ML-r2SCAN with HSE06 band edges gives the ScGe/ZnS (001) interface (remark: this method failed a lab check) a Schottky barrier height for electrons of 0.92 eV.

ML-r2SCAN with HSE06 band edges gives Li on Zn's site in ZnGeN2 (Pna21) (remark: further charges may be stable) a trap level E_t − E_v (0/-) of 0.44 eV.

ML-r2SCAN and HSE06 gives CuMg2(AsO4)2 (P-1) a static dielectric constant of 6.46.

ML-r²SCAN gives Ca3RuInP4 (Pmn2_1) a Drude plasma energy ħΩ_p of 1.72 eV.

ML-PBEsol gives Ti5Rh6Sn (Immm) an elastic shear modulus of 72 GPa.

ML-r²SCAN predicts that Ti2RuSi(100) surface (P4_2/n) has an electron work function of 3.96 eV.

ML-r²SCAN gives CoSnSi (P-62m) a bulk elastic modulus of 135 GPa.

ML-r²SCAN predicts that a neutral Sn-site vacancy in Co4SnRu3Rh2 (C2/m) (Sn-rich) has an E_f of 2.22 eV.